# Values estimated by a neural network for real and hypothetical materials (not simulated directly)

amorphous Si74K15B11 oxynitride with 72% N by ML-r²SCAN+rVV10 (remark: a learned potential made the glass) => mass density ρ$_{m}$ 2.75 g/cm^3
a-B$_{0.44}$W$_{0.39}$Li$_{0.1}$Fe$_{0.07}$ by ML-DFT-r2SCAN (remark: a learned potential made the glass) => mass density ρ$_{m}$ 12.08 g/cm^3
a-Ge$_{0.54}$Ta$_{0.38}$Co$_{0.08}$ by ML-DFT-r2SCAN (remark: a learned potential made the glass) => mass density ρ$_{m}$ 11.10 g/cm^3
a-Se$_{0.65}$Si$_{0.29}$Sb$_{0.06}$ by ML-r²SCAN+rVV10 (remark: a learned potential made the glass) => mass density ρ$_{m}$ 3.51 g/cm^3
Ni$_{0.67}$La$_{0.23}$P$_{0.1}$ metallic glass by ML-DFT-r2SCAN (remark: a learned potential made the glass) => mass density ρ$_{m}$ 7.67 g/cm^3
amorphous Zn41In30Al23Ge6 oxide by ML-r²SCAN+rVV10 (remark: a learned potential made the glass) => mass density ρ$_{m}$ 5.39 g/cm^3
amorphous Ge38As34Se28 by ML-r²SCAN+rVV10 (remark: a learned potential made the glass) => mass density ρ$_{m}$ 4.84 g/cm^3
a-Sb$_{0.44}$Te$_{0.31}$S$_{0.17}$Se$_{0.08}$ by ML-r²SCAN+rVV10 (remark: a learned potential made the glass) => mass density ρ$_{m}$ 5.38 g/cm^3